Formula & Space group & Case & Method & Remark & Result \\
\hline
Nb2N & Pnma & (001) surface & ML-r²SCAN & - & WF 3.65 eV \\
amorphous S$_{59}$Te$_{23}$Ge$_{15}$In$_{3}$ & - & - & ML-r²SCAN & a learned potential made the glass & static relative permittivity 11.3 \\